Values estimated by a neural network for materials that may not exist (not first-principles results)

[ML-r2SCAN with HSE06 band edges] bismuth iridium selenide (BiIrSe) (space group P213), P_Se center, in the growth regime where the defect forms most readily (remark: further charges may be stable): defect formation energy of the 0 charge state for EF at the valence band edge = 1.43 eV
[ML-r2SCAN with HSE06 band edges] BaY2Si2O7F2 (space group P-1), Th on Ba's site, in the growth that favours it most (remark: further charges may be stable): defect formation energy of the 0 charge state for EF at the valence band edge = 2.98 eV
[ML-r2SCAN+rVV10 with HSE06 band edges] Sr3AlP3 (space group Cmce), Sm on Sr's site, in the growth that favours it most (remark: further charges may be stable): defect formation energy of the 0 charge state for EF at the valence band edge = 1.18 eV
[ML-r2SCAN+rVV10 with HSE06 band edges] indium aluminum arsenide (InAl2As3) (space group Cc), H_i center, in the growth regime where the defect forms most readily (remark: further charges may be stable): defect formation energy of the 0 charge state for EF at the valence band edge = 2.52 eV